Calculated results with some random noise added

approximate HSE06 run on o-HfO2 (space group Pca21), La_Hf substitutional defect next to one Mg atom in place of a host Hf atom finished: transition level above valence band (0/-1) = 0.84 eV